Rough figures, taken from calculations and perturbed at random

Calculations on B on Ga's site next to S on As's site in ZB GaAs with approximate HSE06 yield a binding energy with pair and constituents neutral of -0.08 eV. With approximate HSE06, we obtain for the nearest-neighbour configuration of substitutional Li on the Ga site and substitutional Al on the Ga site in α-GaN a complex binding energy with E_F at mid-gap of -0.2 eV. With approximate HSE06, we obtain for silicon substituting for lanthanum paired with strontium at a lanthanum site in A-La2O3 a charge-neutral pair binding energy of 4.34 eV. Calculations on Au on Si's site next to Ga on Si's site in silicon with approximate HSE06 (remark: at or just beyond a band edge in HSE06) yield a transition level above valence band (+2/+1) of 0.3 eV. Calculations on migration of interstitial carbon in ZnO [P63mc] (wurtzite, charge +2) with approximate HSE06 yield a hopping barrier for long-range diffusion (within the (0 0 1) plane) of 0.71 eV. With approximate HSE06, we obtain for the nearest-neighbour configuration of B substituting for Al and the N_i defect in wurtzite AlN [P63mc] (remark: the host may rearrange around B_Al–N_i(-3); B_Al–N_i(-3) may not be converged) a complex binding energy with E_F at the conduction band's bottom of 1.75 eV. Calculations on one Hf atom in place of a host Ga atom with Ca substituting for Ga as its nearest neighbour in β-Ga2O3 [C2/m] with approximate HSE06 yield a binding energy (positive if they attract) (Fermi level at the conduction band's bottom) of 0.44 eV. With approximate r2SCAN, we obtain for interstitial Cu with charge +1 in GaSb (zinc-blende) a long-range migration barrier (in all three dimensions) of 0.01 eV. With approximate HSE06, we obtain for substitutional C on the B site with O occupying one N site as its nearest neighbour in c-BN a E(+2/+1) − E_VBM of 1.92 eV. Calculations on the interstitial Ge atom carrying total charge +4 in orthorhombic YF3 with approximate HSE06 yield a long-range migration barrier (along [0 1 0]) of 1.82 eV. With approximate HSE06, we obtain for the first-neighbour pair formed by substitutional Y on the Ca site and a single Y atom replacing Ca in CaF2 [Fm-3m] (remark: the host may rearrange around Y_Ca–Y_Ca(-2); the host may rearrange around Y_Ca(-1)) a complex binding energy for total charge -2 of 0.35 eV. With approximate HSE06, we obtain for F occupying one O site in the first coordination shell of substitutional N on the O site in ZrSiO4 [I41/amd] a ε(+2/+1) − E_V of 1.11 eV. Calculations on the Ga_Mg-H_i complex in rock-salt MgO with approximate HSE06 yield a binding energy of the +2 complex of -0.09 eV. With approximate HSE06, we obtain for substitutional Si on the Ga site and the Si_Ga substitutional defect on neighbouring sites in crystalline InGaZnO4, with Ga and Zn ordered in rows a binding energy of the neutral pair of 0.26 eV. Calculations on the nearest-neighbour configuration of Cl occupying one C site and the P_Si substitutional defect in 4H-SiC [P63mc] with approximate HSE06 yield a binding energy (positive if they attract) (Cl_C(-1) + P_Si(+1) + e⁻ → Cl_C–P_Si(-1)) of 1.1 eV. With approximate HSE06, we obtain for the C_N-Mg_Si pair in β-Si3N4 (remark: C_N–Mg_Si can rearrange into a lower defect) a distance of the +2/+1 level below the conduction band of 5.24 eV. Calculations on F substituting for O in monoclinic HfO2 with approximate HSE06 yield an energy of the +1/0 transition above the valence band top of 6.12 eV. With approximate HSE06, we obtain for O on the As site next to Si replacing an Al atom in cubic AlAs a transition level below conduction band (+2/+1) of 2 eV. With approximate r2SCAN, we obtain for migration of interstitial helium in Si2N2O [Cmc21] (orthorhombic, charge 0) a migration enthalpy (along [0 0 1]) of 0.23 eV. With approximate HSE06, we obtain for the -2 state of Ti on the Sc site paired with a Sc vacancy in Sc2O3 [Ia-3] (bixbyite) a long-range migration barrier (in all three dimensions) of 2.72 eV. Calculations on Al on Si's site next to B on Si's site in hafnon, HfSiO4 with approximate HSE06 (remark: the host may rearrange around Al_Si–B_Si(+1); Al_Si–B_Si can rearrange into a lower defect) yield a binding energy (positive if they attract) (Fermi level at the valence band's top) of 0.31 eV. Calculations on a vacancy of Cu next to a vacancy of Cu in cuprite (Cu2O) with approximate HSE06 (remark: the host may rearrange around v_Cu–v_Cu(-1)) yield a transition level above valence band (-1/-2) of 0.94 eV. Calculations on a C atom occupying a Ge site paired with a Li interstitial in diamond-cubic Ge [Fd-3m] with approximate HSE06 yield a binding energy when E_F lies at the valence band's top of 0.03 eV. Calculations on Mo in interstitial configuration carrying total charge +4 in anatase TiO2 with approximate HSE06 (remark: If the spin changes on the way, to 2 unpaired electrons, the barrier in r2SCAN could be as low as 1.45 eV; If the spin changes on the way, to 2 unpaired electrons, the barrier in HSE06 could be as low as 1.45 eV) yield a diffusion barrier (in all three dimensions) of 1.67 eV. Calculations on interstitially diffusing Pd [0] in diamond with approximate r2SCAN yield a migration enthalpy (in all three dimensions) of 4.65 eV. With approximate r2SCAN, we obtain for K_i in the +1 charge state in zinc-blende ZnSe a migration enthalpy (in all three dimensions) of 0.6 eV. With approximate HSE06, we obtain for a complex of the aluminum vacancy and a hydrogen atom at an interstitial site in θ-Al2O3 a transition level above valence band (-1/-2) of 1.43 eV. With approximate HSE06, we obtain for substitutional C on the As site paired with interstitial H at nearest-neighbour distance in zinc-blende BAs a binding energy (attraction positive) for C_As(-1) + H_i(+1) → C_As–H_i(0) of 1.58 eV. Calculations on an interstitial H atom immediately neighbouring one P atom in place of a host Si atom in alpha-quartz SiO2 [P3221] with approximate HSE06 yield a charge-neutral pair binding energy of 3.43 eV. With approximate r2SCAN, we obtain for Au on Ta moving with a neighbouring V_Ta in TaN [P-6m2] (WC-type) a rate-limiting migration barrier (within the (0 0 1) plane) of 2.72 eV. Calculations on an extra, interstitial H atom in HfZrO4 [Pc] (an ordered alloy) with approximate HSE06 yield a +1/-1 ionization level above the VBM of 4.17 eV. Calculations on La in interstitial configuration, q = +3 in BeO (wurtzite) with approximate r2SCAN yield a long-range migration barrier (in all three dimensions) of 2.8 eV.